# Output of a DFT surrogate for real and hypothetical materials (not simulated directly)

Q: What does ML-DFT (r2SCAN) give for YGa2 on N-terminated diamond(111)?
A: The interface energy is 4.20 J/m².

Task: estimate the ML-r2SCAN with HSE06's shift result for amorphous Y86Ta14 oxide (remark: a learned potential made the glass; this method failed a lab check).
Answer: predicted Tauc gap 5.12 eV

Q: What does ML-DFT (r2SCAN) give for a ScIr₂ contact to Ge(001)?
A: The interface energy is 0.31 J/m².

Task: estimate the ML model of an optimally tuned hybrid with spin-orbit coupling result for NaYZnWO6 (Pc).
Answer: predicted band gap 5.17 eV

Task: estimate the ML-r2SCAN+rVV10 with HSE06 band edges result for the V_S defect in monoclinic Tl₂Y₂PaS₆ (C2/m, No. 12) (remark: further charges may be stable).
Answer: transition level above valence band (+1/0) 1.23 eV

Task: estimate the ML-hybrid DFT (HSE06) result for a (1 0 0)-oriented orthorhombic LaAcO₃ surface (Pnma, No. 62) (from the bulk band edges).
Answer: ionization potential 5.76 eV

Q: What does ML-DFT (r2SCAN) give for the (001) surface of EuRe3Ag5Mo25 (Pmmm)?
A: The work function is 3.64 eV.

Q: What does ML-r2SCAN+rVV10 give for amorphous Hf73Zn27 oxide (remark: a learned potential made the glass)?
A: The formation energy is -3.29 eV/atom.

Q: What does ML-r2SCAN+rVV10 give for amorphous Sb56Ge18Se26 (remark: a learned potential made the glass)?
A: The density is 5.65 g/cm³.

Task: estimate the ML-DFT (r2SCAN) result for Ni solute in Ti at 450 K.
Answer: free energy of segregation to grain boundaries -0.63 eV

Q: What does ML-DFT (r2SCAN) give for amorphous 33.1Al₂O₃·59.2SiO₂·7.7La₂O₃ (remark: a learned potential made the glass)?
A: The formation energy is -3.11 eV/atom.

Q: What does ML-DFT (r2SCAN) give for monoclinic Sr₃Au₂P₂ (C2/m, No. 12)?
A: The bulk modulus is 49.5 GPa.

Q: What does ML-r2SCAN+rVV10 with HSE06 band edges give for Cu(001) on CaF₂(110) (fluorite type)?
A: The electron barrier is 4.24 eV.

Q: What does ML-r2SCAN with HSE06 band edges give for the Sb_Ge defect in orthorhombic TiGeO₄ (Cmmm, No. 65) (remark: further charges may be stable)?
A: The transition level above valence band (+1/0) is 2.85 eV.

Task: estimate the ML-DFT (r2SCAN) result for tetragonal W₃Si₂ (I4₁/amd, No. 141).
Answer: bulk modulus 277 GPa

Q: What does ML-r2SCAN+rVV10 give for a-Sr₅₉Ca₂₂Ag₁₂Se₇ (remark: a learned potential made the glass)?
A: The density is 3.26 g/cm³.